Surrogate-model predictions for real and hypothetical materials.

According to ML-r²SCAN, the NiPb–Al2O3 interface, interfacial oxygen 2 nm⁻² (remark: a learned potential made the glass) has a work per unit area to separate the interface without relaxation of 0.87 J/m2.
According to ML-r²SCAN, Co3Ba on amorphous HfO2 with 7 O/nm² between them (remark: a learned potential made the glass) has a work per unit area to separate the interface without relaxation of 2.47 J/m2.
At the ML-r²SCAN level, crystalline HfNbC2 on amorphous HfO2 (remark: a learned potential made the glass) shows a work per unit area to separate the interface without relaxation of 1.90 J/m2.
At the ML-r²SCAN level, the Tc3Cu–HfO2 interface (remark: a learned potential made the glass) shows a work per unit area to separate the interface without relaxation of 2.09 J/m2.
At the ML-r²SCAN level, the ReTi–Al2O3 interface (remark: a learned potential made the glass) shows a work per unit area to separate the interface without relaxation of 3.35 J/m2.
According to ML-r²SCAN, the OsRu–HfO2 interface (remark: a learned potential made the glass) has a work per unit area to separate the interface without relaxation of 2.16 J/m2.
According to ML-r²SCAN, the CrPt–HfO2 interface (remark: a learned potential made the glass) has a work per unit area to separate the interface without relaxation of 2.63 J/m2.
At the ML-r²SCAN level, crystalline TaZrN2 on amorphous Al2O3 (remark: a learned potential made the glass) shows a work per unit area to separate the interface without relaxation of 1.06 J/m2.
At the ML-r²SCAN level, the Co3Si–HfO2 interface (remark: a learned potential made the glass) shows a work per unit area to separate the interface without relaxation of 1.80 J/m2.
At the ML-r²SCAN level, the Ir3In–SiO2 interface (remark: a learned potential made the glass) shows a work per unit area to separate the interface without relaxation of 0.30 J/m2.
At the ML-r²SCAN level, the crystalline TiZrC2–HfSiO4 interface (remark: a learned potential made the glass) shows a work per unit area to separate the interface without relaxation of 1.18 J/m2.
According to ML-r²SCAN, the BiCd–Al2O3 interface (remark: a learned potential made the glass) has a work per unit area to separate the interface without relaxation of 0.38 J/m2.
According to ML-r²SCAN, the Ni3Au–HfO2 interface, interfacial oxygen 4.5 nm⁻² (remark: a learned potential made the glass) has a work per unit area to separate the interface without relaxation of 2.39 J/m2.
At the ML-r²SCAN level, the crystalline Mo3Be–HfO2 interface, interfacial oxygen 7 nm⁻² (remark: a learned potential made the glass) shows a work per unit area to separate the interface without relaxation of 2.47 J/m2.
According to ML-r²SCAN, the SnZr–ZrO2 interface (remark: a learned potential made the glass) has a work per unit area to separate the interface without relaxation of 1.92 J/m2.
According to ML-r²SCAN, the Mo3Sc–ZrO2 interface (remark: a learned potential made the glass) has a work per unit area to separate the interface without relaxation of 3.87 J/m2.